At the ML-r2SCAN with HSE06's shift level, amorphous Sn94Al6 oxide (remark: a learned potential made the glass; this method failed a lab check) shows an estimated optical band gap (Tauc) of 2.23 eV.